Surrogate-model predictions

ML-HSE06 run on monoclinic ZrO2, Al on Zr's site next to B on Zr's site (remark: shallow levels aren't counted) finished: thermodynamic charge transition level (+1/0) from the valence band = 0.73 eV
ML-estimated HSE06 run on 3C-SiC in F-43m, N on the C sublattice and a single Cd atom replacing C side by side (remark: shallow levels aren't counted) finished: thermodynamic +2/+1 level above the valence band = 0.24 eV
surrogate HSE06 run on InGaZnO4 in P2/m, 1NN complex of interstitial Mn with Ca on the Ga sublattice, an ordered alloy finished: charge-conserving binding energy for Ca_Ga(0) + Mn_i(+3) → Ca_Ga–Mn_i(+3) = 1.58 eV
ML-estimated HSE06 run on HfZrO4 in Pc, W_Zr substitutional defect in the first coordination shell of the N-on-O substitution, an ordered alloy finished: binding energy, neutral complex from neutral partners = 2.48 eV
ML-predicted HSE06 run on α-quartz SiO2, O at an interstitial site next to As occupying one O site finished: neutral-state association energy = 3.85 eV
estimated HSE06 run on wurtzite AlN in P63mc, single H interstitial in the first coordination shell of an interstitial N atom finished: binding energy with the Fermi level at the conduction band's bottom = -0.71 eV
estimated r2SCAN run on BAs in F-43m, Ni hopping via vacancies, zinc-blende, on B's site, paired with a vacancy of B, charge 0 finished: migration barrier = 3.38 eV
estimated HSE06 run on silicon, first-neighbour pair formed by the Pd_Si substitutional defect and Pd occupying one Si site (remark: shallow levels aren't counted) finished: +1/0 ionization level above the VBM = 0.27 eV
surrogate HSE06 run on A-La2O3, complex of an iron atom occupying a lanthanum site and iron on the lanthanum site (remark: shallow levels aren't counted) finished: position of the +2/+1 level above the VBM = 0.89 eV
ML-estimated HSE06 run on bulk 2H-MoS2, Be_i-H_i complex finished: binding energy (attraction positive) for Be_i(0) + H_i(0) → Be_i–H_i(0) = 1.54 eV
ML-HSE06 run on 2H-WS2, In_W-C_i complex (remark: shallow levels aren't counted) finished: +1/0 level, VBM-referenced = 0.09 eV
ML-predicted HSE06 run on SiGe, ordered as zinc blende (the real alloy is random), Cr_Si substitutional defect and the Zn_Ge substitutional defect side by side (remark: shallow levels aren't counted) finished: ε(0/-1) referenced to the valence band edge = 0.15 eV
ML-predicted HSE06 run on rhombohedral LiTaO3, substitutional I on the O sublattice diffusing with a O vacancy, q = +1 finished: kinetic barrier to long-range diffusion = 3.68 eV
surrogate HSE06 run on β-Si3N4 in P63/m, Hf occupying one Si site paired with Y occupying one Si site at nearest-neighbour distance finished: binding energy in the neutral charge state = 0.24 eV
ML-predicted HSE06 run on β-Ga2O3, Mn_i defect adjacent to the Ti_Ga substitutional defect finished: binding energy (attraction positive) for Ti_Ga(0) + Mn_i(0) → Ti_Ga–Mn_i(0) = 0.2 eV
surrogate HSE06 run on alpha-quartz GeO2 in P3121, Ti on Ge's site next to a vacancy of O (remark: shallow levels aren't counted) finished: ε(+2/0) − E_V = 2.98 eV
ML-predicted HSE06 run on diamond, O substituting for C paired with a Mn atom at an interstitial site (remark: shallow levels aren't counted) finished: (0/-1) level measured from the valence band maximum = 3.78 eV
estimated HSE06 run on rutile TiO2 in P42/mnm, Fe in place of one Ti atom paired with a missing Ti atom finished: binding energy (positive if they attract) (Fe_Ti(-1) + v_Ti(0) → Fe_Ti–v_Ti(-1)) = 0.19 eV
ML-estimated HSE06 run on alpha-Al2O3 in R-3c, Sc occupying one Al site in the first coordination shell of substitutional As on the O site finished: energy released by the reaction As_O(-1) + Sc_Al(-2) → As_O–Sc_Al(-3) = 0.25 eV
estimated HSE06 run on HfO2 in Pca21, first-neighbour pair formed by the La_Hf substitutional defect and a single I atom replacing O finished: pair binding energy for a Fermi level at mid-gap = 0.6 eV
ML-predicted HSE06 run on zinc-blende GaAs, C on Ga's site next to interstitial H (remark: shallow levels aren't counted) finished: ε(+2/0) above the valence band maximum = 0.25 eV
estimated HSE06 run on germanium, Zn on the Ge site next to an O atom at an interstitial site (remark: shallow levels aren't counted) finished: -1/-2 level relative to the VBM = 0.1 eV
surrogate HSE06 run on sinoite (Si2N2O), Ba on Si's site next to Ni on Si's site finished: binding energy, neutral complex from neutral partners = 1.66 eV
ML-r2SCAN run on zinc-blende ZnSe, Se-site Si with an adjacent Se vacancy in charge state 0 finished: kinetic barrier to long-range diffusion = 1.81 eV